Machine-learning estimates, not calculations

compound  method  remark  work of separation [J/m²]
monoclinic ScAl3N4(010) [wurtzite (11-20)] deposited on wurtzite-derived Zn2PN3(100)  ML-estimated r²SCAN+rVV10  -  3.73
Cmcm YGe3(010) on P4/nmm LaCuOS(102)  ML-estimated r²SCAN+rVV10  this method failed a lab check: work of separation  1.65
tetragonal Hf2Ge(101) deposited on orthorhombic Ru5Si3(010)  ML-estimated r²SCAN+rVV10  -  4.17
Pbca PdSe2(001) on C2/m AlNbO4(001)  ML-estimated r²SCAN+rVV10  -  0.32
cubic CdS(110) deposited on kesterite Cu2ZnGeTe4(100)  ML-estimated r²SCAN+rVV10  -  0.48
P213 PdGa(110) on Pm-3m PaIr3(110)  ML-estimated r²SCAN+rVV10  -  4.24
Pm-3m Ti3AlN(110) on R-3m KDyS2(10-14)  ML-estimated r²SCAN+rVV10  this method failed a lab check: work of separation  1.79
orthorhombic V2C(110) deposited on tetragonal Nb5Si3(110)  ML-estimated r²SCAN+rVV10  -  4.8
P63/mmc Cd(0001) on I41md NbP(001)  ML-estimated r²SCAN+rVV10  -  2.58
monoclinic PbTi3O7(001) deposited on trigonal La2O3(0001)  ML-estimated r²SCAN+rVV10  -  1.94
cubic ZnSe(100) deposited on B1 KI(100)  ML-estimated r²SCAN+rVV10  -  0.3
cubic LaPt2(111) deposited on monoclinic NbSb2(10-1)  ML-estimated r²SCAN+rVV10  -  2.21
Cu(111) on CaZrO3(001) (orthorhombic perovskite structure)  ML-estimated r²SCAN+rVV10  this method failed a lab check: a work of adhesion's change between two substrates  1.1
bcc Nb(100) deposited on monoclinic TaSe3(10-1)  ML-estimated r²SCAN+rVV10  -  2.68
cubic NbC(100) deposited on trigonal MgCl2(0001)  ML-estimated r²SCAN+rVV10  this method failed a lab check: work of separation  0.42
tetragonal Cu2CdSiTe4(110) deposited on cubic TiPtGe(110)  ML-estimated r²SCAN+rVV10  -  1.75
Ce(001) on BaO(110) (rock salt structure)  ML-estimated r²SCAN+rVV10  this method failed a lab check: a work of adhesion's change between two substrates  1.6
tetragonal Ir3Si(110) deposited on monoclinic Nb6C5(110)  ML-estimated r²SCAN+rVV10  -  5.4
P63/mmc Zr(0001) on Pnma LaYO3(100)  ML-estimated r²SCAN+rVV10  this method failed a lab check: work of separation  2.02
I4/mmm NbGa3(101) on Pm-3m TiRu(110)  ML-estimated r²SCAN+rVV10  -  3.85
CaCu5-type ThIr5(0001) deposited on cubic YB12(111)  ML-estimated r²SCAN+rVV10  -  6.64
antifluorite Ir2P(110) deposited on cubic ScAuSn(110)  ML-estimated r²SCAN+rVV10  this method failed a lab check: work of separation  3.22
tetragonal BaAu2O4(100) deposited on hexagonal AlN(10-10)  ML-estimated r²SCAN+rVV10  -  2.9
hexagonal Nb5N6(0001) deposited on orthorhombic GeSe(100)  ML-estimated r²SCAN+rVV10  this method failed a lab check: work of separation  1.78
tetragonal NbP(101) deposited on orthorhombic Ag3Sn(100)  ML-estimated r²SCAN+rVV10  -  2.06
hexagonal NbN(10-11) deposited on rhombohedral Bi4Se3(0001)  ML-estimated r²SCAN+rVV10  -  2.55
I4/mmm ZrH2(101) on R-3c Zr3O(11-23)  ML-estimated r²SCAN+rVV10  -  2.35
FeB-type ZrGe(010) deposited on hexagonal Ru(10-10)  ML-estimated r²SCAN+rVV10  -  4.15
Fd-3m LaPt2(110) on P63/mmc Os(0001)  ML-estimated r²SCAN+rVV10  -  3.76
rhombohedral Ti8C5(01-15) deposited on orthorhombic Y4C5(100)  ML-estimated r²SCAN+rVV10  -  1.62
TiSi2(010) (Fddd) deposited on hexagonal ZrB2(0001)  ML-estimated r²SCAN+rVV10  -  4.04
cubic Li2Se(110) deposited on cubic PtP2(110)  ML-estimated r²SCAN+rVV10  -  1.1